| Formula | Symmetry | Case | Theory | Ionization potential [eV] |
|---|---|---|---|---|
| Rb3LuF6 (rubidium lutetium fluoride) | P21/c | (110) surface plane | ML-r²SCAN | 6.60 |
| K2LiTaO4 (potassium lithium tantalum oxide) | Cmc21 | (010) surface plane | ML-r²SCAN | 4.68 |
| AlNbP2O8 | R3c | (11-20) surface plane | ML-r2SCAN+rVV10 | 5.89 |
| HgIn4P4S | I-4 | (102) surface | ML-r2SCAN+rVV10 | 5.51 |